crystal & space group & functional & E$_g$ (r2SCAN+SOC) [eV] \\
\hline
TlAg$_2$CsCl$_6$ & C2/m & ML-r²SCAN with spin–orbit coupling & 1.2 \\
Cs$_2$GeBr$_5$F & I4mm & ML-r²SCAN with spin–orbit coupling & 1.5 \\
SrCaOsO$_6$ & P312 & ML-r²SCAN with spin–orbit coupling & 1.5 \\
FrH$_2$Cl$_3$ & C2/c & ML-r²SCAN with spin–orbit coupling & 5.9 \\
CaLa2Si4O12 & I-4 & ML-r²SCAN with spin–orbit coupling & 5.4 \\
BaSb$_2$F$_{12}$ & P-1 & ML-r²SCAN with spin–orbit coupling & 5.9 \\
RbTe$_2$O$_5$ & Pc & ML-r²SCAN with spin–orbit coupling & 2.7 \\
La$_2$Bi$_2$O$_7$ & P2$_1$ & ML-r²SCAN with spin–orbit coupling & 1.2 \\
Mg$_3$(SeO$_4$)$_2$(OH)$_2$ & P4$_3$2$_1$2 & ML-r²SCAN with spin–orbit coupling & 4.9 \\
SrAl4Si2O10(OH)2 & Cc & ML-r²SCAN with spin–orbit coupling & 5.6 \\
PbPa$_2$Se$_6$ & C2/m & ML-r²SCAN with spin–orbit coupling & 0.9 \\
In$_6$SnTe$_{10}$ & C2 & ML-r²SCAN with spin–orbit coupling & 1.0 \\
K2MgSi4O10 & C2/c & ML-r²SCAN with spin–orbit coupling & 5.5 \\
PuAc$_2$NpO$_8$ & P2/m & ML-r²SCAN with spin–orbit coupling & 0.7 \\
Sr$_2$Y$_2$Al$_2$Cu$_2$S$_9$ & Pnma & ML-r²SCAN with spin–orbit coupling & 2.0 \\
NaCON5 & P21/c & ML-r²SCAN with spin–orbit coupling & 2.9 \\
Mg$_5$CaO$_6$ & C2/m & ML-r²SCAN with spin–orbit coupling & 5.3 \\
InB$_2$As$_3$ & Cc & ML-r²SCAN with spin–orbit coupling & 1.1 \\
AgAu(IO$_3$)$_4$ & P2$_1$/c & ML-r²SCAN with spin–orbit coupling & 1.7 \\
RbSr$_2$BiO & P4/mmm & ML-r²SCAN with spin–orbit coupling & 0.2 \\
RbSrTaS4 & P21/m & ML-r²SCAN with spin–orbit coupling & 2.9 \\
K$_2$LiAuF$_6$ & Cm & ML-r²SCAN with spin–orbit coupling & 2.3 \\
GdHTe & P-6m2 & ML-r²SCAN with spin–orbit coupling & 1.5 \\
Zn$_8$SiGe$_3$O$_{16}$ & R3 & ML-r²SCAN with spin–orbit coupling & 2.7 \\
Sc6Ge4O17 & P2/c & ML-r²SCAN with spin–orbit coupling & 4.6 \\
K$_2$MgMn$_2$S$_4$ & C2/m & ML-r²SCAN with spin–orbit coupling & 2.3 \\
AlBF$_4$ & P3 & ML-r²SCAN with spin–orbit coupling & 4.0 \\
Sr3AsN & Pmc21 & ML-r²SCAN with spin–orbit coupling & 1.1 \\
C$_{14}$H$_6$BiBrN$_2$F$_4$ & P-1 & ML-r²SCAN with spin–orbit coupling & 2.0 \\
Sb$_3$IrRu$_2$Br$_{18}$ & P2$_1$/m & ML-r²SCAN with spin–orbit coupling & 0.7 \\
C18H16BrNO4 & P21 & ML-r²SCAN with spin–orbit coupling & 3.2 \\
Y$_3$O$_3$(AsO$_4$) & R3m & ML-r²SCAN with spin–orbit coupling & 4.5 \\